ML estimates (not simulated directly)

We ran ML-r2SCAN meta-GGA on Ca3GaN3 [P21/c] and found that its sum of IR intensities is 6956 km/mol. When MnTi(BO3)2 [R-3] is calculated with ML-r2SCAN+U and HSE06, the sum of IR intensities is 13305 km/mol. We ran ML-r2SCAN meta-GGA on BaCdAs2O7 [Fdd2] and found that its sum of IR intensities is 5677 km/mol. We ran ML-PBEsol+U on CrSnTiO6 [P42nm] and found that its sum of IR intensities is 17261 km/mol. We ran ML-r2SCAN+rVV10 and HSE06 on Bi2ScS4Cl [C2/m] and found that its sum of IR intensities is 5630 km/mol. When C4F7NaBr2 [P21/c] is calculated with ML-r2SCAN+rVV10 and r2SCAN, the sum of IR intensities is 3638 km/mol. When CoS3O9 [Cc] is calculated with ML-r2SCAN+U and HSE06, the sum of IR intensities is 7778 km/mol. When MgZn3Ga4N6 [P1] is calculated with ML-r2SCAN meta-GGA, the sum of IR intensities is 10689 km/mol. When TlCoAsO4 [P21] is calculated with ML-r2SCAN+U and HSE06, the sum of IR intensities is 3515 km/mol. We ran ML-r2SCAN+U and HSE06 on LaCo2AlO5 [P3] and found that its sum of IR intensities is 6483 km/mol. When TlCeS2 [R-3m] is calculated with ML-r2SCAN+rVV10 and HSE06, the sum of IR intensities is 1910 km/mol. When RbZr2(SbO4)3 [R-3c] is calculated with ML-r2SCAN meta-GGA, the sum of IR intensities is 18144 km/mol. When Sn3N4 [Pbam] is calculated with ML-r2SCAN meta-GGA, the sum of IR intensities is 8646 km/mol. We ran ML-r2SCAN meta-GGA on Ba3La3B5O15 [I213] and found that its sum of IR intensities is 22153 km/mol. When Y2O2S [P63/mmc] is calculated with ML-r2SCAN meta-GGA, the sum of IR intensities is 3983 km/mol. When Be3Fe2O6 [I4/mmm] is calculated with ML-r2SCAN+U and HSE06, the sum of IR intensities is 10029 km/mol. We ran ML-r2SCAN+rVV10 and r2SCAN on Cs2TeCl6 [Fm-3m] and found that its sum of IR intensities is 1452 km/mol. When CdGa2Se4 [Pc] is calculated with ML-r2SCAN+rVV10 and r2SCAN, the sum of IR intensities is 1285 km/mol. When Sc3Bi3Pb2I4O21 [P-1] is calculated with ML-r2SCAN meta-GGA, the sum of IR intensities is 27633 km/mol. We ran ML-r2SCAN meta-GGA on Sr2ZnUO6 [Fm-3m] and found that its sum of IR intensities is 8164 km/mol. When GaNdSe3 [R3m] is calculated with ML-r2SCAN+rVV10 and r2SCAN, the sum of IR intensities is 1289 km/mol. We ran ML-r2SCAN+U and HSE06 on Fe2BSb3O12 [P63/m] and found that its sum of IR intensities is 16605 km/mol. We ran ML-r2SCAN meta-GGA on LiSn2O3N2H3 [P21/m] and found that its sum of IR intensities is 6404 km/mol. We ran ML-r2SCAN meta-GGA on Ag2MnSiS4 [P21/c] and found that its sum of IR intensities is 2446 km/mol. When V2SeO7 [Fdd2] is calculated with ML-r2SCAN meta-GGA, the sum of IR intensities is 10100 km/mol. When K2LiFeF6 [Fm-3m] is calculated with ML-r2SCAN+U and HSE06, the sum of IR intensities is 2588 km/mol. When La2OSe2 [P21/c] is calculated with ML-r2SCAN meta-GGA, the sum of IR intensities is 3062 km/mol. When Nb2Ag2TeWO12 [P-31c] is calculated with ML-r2SCAN meta-GGA, the sum of IR intensities is 17811 km/mol. When C2H8B2F6NaNO [Cmcm] is calculated with ML-r2SCAN+rVV10 and r2SCAN, the sum of IR intensities is 5717 km/mol. We ran ML-r2SCAN and HSE06 on CuPdO2 [Pmna] and found that its sum of IR intensities is 1358 km/mol. When LiUO2(BO3) [Pbcm] is calculated with ML-r2SCAN meta-GGA, the sum of IR intensities is 7873 km/mol.